Surrogate-model predictions

Fm-3m Pd(110) on C2/m Pt3Si(10-1) by ML-estimated r2SCAN+rVV10 => work of separation 3.66 J/m²
P63/mmc PtSn(10-10) on P63/mmc Hf(10-11) by ML-estimated r2SCAN+rVV10 => work of separation 3.3 J/m²
Ibam Ti6Ge5(110) on P6/mmm NbAu2(10-10) by ML-estimated r2SCAN+rVV10 => work of separation 3.86 J/m²
fcc Au(100) on cubic NbC(100) by ML-estimated r2SCAN+rVV10 => work of separation 1.85 J/m²
fcc Au(100) on orthorhombic ScGe(111) by ML-estimated r2SCAN+rVV10 => work of separation 2.33 J/m²
cubic YIr2(100) on fergusonite NdNbO4(010) by ML-estimated r2SCAN+rVV10 (remark: this method failed a lab check: work of separation) => work of separation 1.78 J/m²
fluorite-type PtIn2(111) on hexagonal TaSi2(10-10) by ML-estimated r2SCAN+rVV10 => work of separation 2.16 J/m²
monoclinic CoGe(100) on c-BN(100) by ML-estimated r2SCAN+rVV10 (remark: this method failed a lab check: work of separation) => work of separation 2.74 J/m²
tetragonal Hf5Te4(110) on rhombohedral Sb(0001) by ML-estimated r2SCAN+rVV10 => work of separation 0.54 J/m²
cubic HoTl(100) on body-centered tetragonal In(001) by ML-estimated r2SCAN+rVV10 => work of separation 2.08 J/m²
Pm-3n Nb3Sn(100) on Fm-3m HoTe(100) by ML-estimated r2SCAN+rVV10 => work of separation 1.87 J/m²
P63/mmc Ti(0001) on I4/mmm NbGa3(001) by ML-estimated r2SCAN+rVV10 => work of separation 4.04 J/m²